{"formula": "glassy Zr0.56Si0.27La0.17O1.299N0.41", "xc": "ML-r2SCAN+rVV10", "remark": "a learned potential made the glass", "Young's modulus [GPa]": 117}
{"formula": "amorphous Si79B18Sn3 oxynitride with 64% N", "xc": "ML-r2SCAN+rVV10", "remark": "a learned potential made the glass", "Young's modulus [GPa]": 172}
{"formula": "NbMoCo6 (10-11) surface", "sg": "#187", "xc": "ML-r2SCAN", "work function Φ [eV]": 4.5}
{"formula": "Ag2GaAlTe4", "sg": "I-42m", "xc": "ML-r2SCAN and r2SCAN+rVV10", "high-frequency dielectric constant": 9}
{"formula": "Ba2(SO4)2·H2O", "sg": "P21", "case": "Ba and S on each other's sites, charge: 0", "xc": "ML-r2SCAN", "formation energy of a close antisite pair [eV]": 6.4}
{"formula": "Sr4SiSn12Ge2Au3 (010) surface", "sg": "#38", "xc": "ML-r2SCAN", "work function Φ [eV]": 3.9}
{"formula": "a-Al0.7Si0.3ON0.43 on Si", "xc": "ML-r2SCAN with hybrid band edges", "remark": "a learned potential made the glass; this method failed a lab check", "conduction band offset (CBO, barrier for electrons) [eV]": 1.5}
{"formula": "largely disordered MgPb on amorphous HfSiO4", "xc": "ML-r2SCAN", "remark": "a learned potential made the glass", "unrelaxed work of separation [J m⁻²]": 1.1}
{"formula": "Mg0.125Cd0.1875Zn0.6875O/ZnO (substrate: GaN(0001))", "xc": "ML-HSE06+SOC", "remark": "this method failed a lab check", "conduction band offset ΔEc (positive if lower in Mg0.125Cd0.1875Zn0.6875O) [eV]": 0.3}
{"formula": "Fe(110)/KDyS2(10-14)", "xc": "ML-r2SCAN+rVV10 with HSE06 band edges", "remark": "this method failed a lab check; 4f levels left out", "Ec − EF at the interface [eV]": 0.6}
{"formula": "Ba3SnO(111)/polar orthorhombic ZrO2(210)", "xc": "ML-r2SCAN+rVV10 with HSE06 band edges", "remark": "this method failed a lab check", "Ec − EF at the interface [eV]": 1.0}
{"formula": "Y6AsP5", "sg": "#12", "case": "neutral As-site vacancy, arsenic chemical potential at its upper limit", "xc": "ML-r2SCAN+rVV10", "formation enthalpy [eV]": 3.7}
{"formula": "Ca11Ga14O32", "sg": "#5", "case": "N dopant on an O site, in the growth environment that most promotes this defect", "xc": "ML-r2SCAN with HSE06 band edges", "remark": "further charges may be stable", "midgap formation energy [eV]": 2.5}
{"formula": "amorphous W57Zn26P17 oxide", "xc": "ML-r2SCAN", "remark": "a learned potential made the glass", "low-frequency dielectric constant": 9}
{"formula": "glassy Ti38Te33Se29", "xc": "ML-r2SCAN with HSE06's shift", "remark": "a learned potential made the glass; this method failed a lab check", "predicted optical band gap Eg from the Tauc plot [eV]": 1.5}
{"formula": "PrPoBr", "sg": "#14", "xc": "ML-r2SCAN+rVV10", "mean κ_lat at 300 K with no phonon–isotope scattering (r2SCAN phonon BTE) [W m⁻¹ K⁻¹]": 1.5}